Within ML-r2SCAN, La4Al3Fe3Se4 (Pmmm) is found to have a ħω_p of 1.53 eV.
Within ML-r2SCAN, the Zr5Mn4Al (105) surface (P4/mmm) is found to have a work function Φ of 4.05 eV.
Within ML-r²SCAN+rVV10, Pa-3 MgTe2(100) on top of Pnma Ca2Ge(100) (remark: this method failed a lab check) is found to have a work of interfacial separation of 1.37 J m-2.
In(101) on PbWO4(101) (scheelite structure) was studied in ML-r²SCAN+rVV10 with HSE06 band edges, where its n-type Schottky barrier equals 1.56 eV.
Within ML-r²SCAN with HSE06 band edges, La on Ca's site in CaGa2O4 (P21/c) (in the growth that favours it most) (remark: further charges may be stable) is found to have a defect formation energy with EF halfway between the VBM and CBM of -1.06 eV.
Within ML-r²SCAN with hybrid band edges, a-La0.8Si0.2O0.97N0.42 on top of GaN (remark: a learned potential made the glass; this method failed a lab check) is found to have a CBO (La0.8Si0.2O0.97N0.42 − GaN) of 1.24 eV.
the scandium vanadate (10-2) surface (C2/c) was studied in ML-r2SCAN, where its valence band maximum below the vacuum level equals 7.79 eV.
Within ML-r²SCAN+rVV10, K3YBi2Te6 (R3) is found to have a predicted band gap Eg of 1.95 eV.
A neutral O-site vacancy in Y2Mo2O7 (Pnnm) (O-rich limit) was studied in ML-r²SCAN+U, where its formation energy equals 4.73 eV.
Gd4Y2Co3Si4 (P21/m) was studied in ML-PBEsol, where its G-modulus equals 42.3 GPa.
Mn3Zn7Rh4 (Cmmm) was studied in ML-r2SCAN, where its ρ(300 K) equals 23.0 μΩ cm.
Within ML-G0W0 with spin-orbit coupling, Sn2Ti8Se13S16 (P-1) is found to have a predicted band gap Eg of 1.19 eV.
Vacancy-mediated O self-diffusion in Na2NpO3 (C2/m) (ion charge: -2, path: the easiest) was studied in ML-r²SCAN on a learned potential's paths, where its migration energy ΔEm equals 0.95 eV.
the NbAu2/InP(001) contact was studied in ML-r²SCAN with HSE06 band edges (remark: this method failed a lab check), where its n-type Schottky barrier equals 0.38 eV.
thallium in copper at 400 K was studied in ML-r2SCAN, where its grain boundary segregation free energy equals -0.77 eV.
As vacancy in Zn2SnSiAs4 (I-4) was studied in ML-HSE06 (remark: further charges may be stable), where its ε(+/0) − Ev equals 0.56 eV.
NiHf2O5 (Cc) was studied in ML-r²SCAN+U and HSE06, where its static dielectric constant ε0 equals 16.8.
Within ML-r2SCAN, amorphous In47Al32Si21 oxide (remark: a learned potential made the glass) is found to have an ε(0) of 10.7.
Within ML-r²SCAN, from the Fermi surface, Ca2Zn3 (Immm) is found to have a mean free-carrier plasma frequency ωpl of 4.99 eV.
Within ML-r2SCAN, CoVO4 (Pc) is found to have a G-modulus of 100 GPa.
Within ML-r2SCAN, RaPtV2O8 (C2/m) is found to have an average electron effective mass of 1.85 m₀.
Within ML-r2SCAN, Hf3Co2Ga (Cmmm) is found to have a bulk modulus of 141 GPa.
Pm-3m BaSnO3(110) on R-3m NaRhO2(10-14) was studied in ML-r²SCAN+rVV10 with HSE06 band edges, where its VBO (BaSnO3 − NaRhO2) equals -2.09 eV.
Within ML-HSE06, K2EuCuCl6 (P1) is found to have a predicted band gap Eg of 0.84 eV.
Mg2Ti3O8 (P6_3mc) was studied in ML-r²SCAN+U, where its hole effective mass mp* equals 5.4 m₀.
Within ML-HSE06, the Li2MgBeSe4 (110) surface (Pmn2_1) (from the bulk band edges) is found to have a valence band maximum below the vacuum level of 6.03 eV.
A Sb-on-Te substitution in Ag2CdGeTeSe3 (Cm) was studied in ML-HSE06 (remark: further charges may be stable), where its ε(0/-) − Ev equals 0.55 eV.
amorphous Sb34Zn27Hf21Zr18 oxide was studied in ML-r²SCAN+rVV10 (remark: a learned potential made the glass), where its formation energy per atom equals -2.45 eV atom⁻¹.
the InxGa1−xAs (x = 0.5)/Cd0.25Mg0.75S0.75Se0.25 interface on GaSb(001) was studied in ML-HSE06 + spin-orbit coupling (remark: this method failed a lab check), where its CBO (Cd0.25Mg0.75S0.75Se0.25 − In0.5Ga0.5As) equals 0.94 eV.
Within ML-HSE06, CdGe2I6 (R-3) is found to have a predicted band gap Eg of 2.75 eV.
Within ML-r2SCAN, the (21-30) surface of Ba3N2 (P63/mmc) is found to have a surface formation energy of 0.38 J m-2.
MgZrPdAu (P4mm) was studied in ML-HSE06, where its predicted band gap Eg equals 0.00 eV.